Calculated results with some random noise added

When substitutional N on the O site adjacent to substitutional Y on the Hf site in baddeleyite-type HfO2 is calculated with approximate HSE06 (remark: the host may rearrange around N_O–Y_Hf(+2); the host may rearrange around N_O–Y_Hf(+1)), the transition level for +2/+1 relative to the VBM is 1.41 eV.